{"compound": "CsScMn2P3O12", "space_group": "P-1", "method": "ML-r²SCAN+U", "logarithmic derivative of the magnetic moment with respect to volume": 0.04}